{"formula": "Sr2Pd6AuAs", "sg": "C2/m, monoclinic", "xc": "ML-DFT-r2SCAN", "predicted band gap [eV]": 0.00}
{"formula": "Co2V5O16", "sg": "P2/c, monoclinic", "xc": "ML-r2SCAN+U", "mean electron effective mass [m_e]": 8.7}
{"formula": "Ho2V2C3(20-1) surface", "sg": "C2/m, monoclinic", "xc": "ML-DFT-r2SCAN", "surface energy [J/m2]": 2.14}
{"formula": "BaZr7O16", "sg": "P-1, triclinic", "xc": "ML-DFT-r2SCAN", "shear modulus [GPa]": 60}
{"formula": "Cu2MgSiO3S", "sg": "Cm, monoclinic", "case": "O-site vacancy", "xc": "ML-DD-RSH-CAM", "remark": "further charges may be stable", "transition level above valence band (+1/0) [eV]": 1.35}
{"formula": "NiAl (110) bonded to ZnWO4 (010) (wolframite type)", "xc": "ML-r2SCAN+rVV10", "remark": "this method failed a lab check", "work of separation [J/m²]": 0.84}
{"formula": "Sr2BaWO6", "sg": "C2/m", "xc": "ML-DFT-r2SCAN", "mean electron effective mass [m_e]": 1.00}
{"formula": "hexagonal Ti (0001) on a cubic BaTe (100) substrate", "xc": "ML-r2SCAN+rVV10 with HSE06 band edges", "remark": "this method failed a lab check", "electron barrier [eV]": 0.02}